These calculated values have been blurred a little, so none is exact

4H-SiC, vanadium substitutional on silicon complexed with a boron substitutional on carbon; approximate HSE; binding energy (positive if they attract) (B_C(-1) + vanadium_Si(0) → B_C–vanadium_Si(-1)) 0.29 eV
monoclinic HfO2 (P21/c), substitutional S on the O site next to substitutional S on the O site; approximate HSE06 (remark: a level of S_O–S_O may be missing); transition level above valence band (+2/0) 2.51 eV
monoclinic ZrO2, N on O's site next to N on O's site; approximate HSE06 (remark: N_O–N_O(+6) may not be converged); energy released by the reaction N_O(+2) + N_O(+4) → N_O–N_O(+6) 1.56 eV